Estimated by a model fitted to DFT

We ran ML-estimated HSE06 on Li on Sc's site next to Te on O's site in bixbyite Sc2O3 and found that its neutral-state association energy is 4.46 eV.
We ran estimated HSE06 on a complex of F at an O site and substitutional Te on the O sublattice in InGaZnO4 (P2/m) (an ordered alloy) and found that its fixed-charge binding energy for F_O(+1) + Te_O(+4) → F_O–Te_O(+5) is -0.96 eV.